| Formula | Symmetry | Functional | Estimated band gap [eV] |
|---|---|---|---|
| Na2BaO2 | I-42d | ML-r2SCAN | 3.07 |
| Rb3NaSc2MoIrO10 | C2/c | ML-r2SCAN | 0.36 |
| Y8ThN6 | P3m1 | ML-r2SCAN | 0.00 |
| Al3N | P-3m1 | ML-r2SCAN | 0.00 |
| zinc metastannate | Pnma | ML-r2SCANh | 3.05 |
| Ti2NiPt2Au | Imm2 | ML-r2SCAN+rVV10 | 0.00 |
| Ca2CuAl | Fm-3m | ML-r2SCAN | 0.00 |
| Zr4B | P4/nbm | ML-r2SCAN | 0.00 |
| BiNb2O6 | P4/mmm | ML-PBEsol | 0.00 |
| Zr4NiIn | P4/mcc | ML-r2SCAN | 0.00 |
| Rb3CdAsO5 | P-1 | ML-r2SCAN | 2.77 |
| Th3Sb3Os4Pt | C2 | ML-r2SCAN | 0.00 |